triclinic C16H17NO5S in P-1, (110) face | ML-r²SCAN | energy of nitrogen adsorption with the regularized-restored SCAN (r²SCAN) functional: 2.08 eV
tetragonal yttrium zirconium carbide (YZr4C4) in I4/m, (210) face | an ML model of the study of adsorption in HSE06 (starting from r2SCAN's structures) | E_ads of NH3 (HSE06): -1.23 eV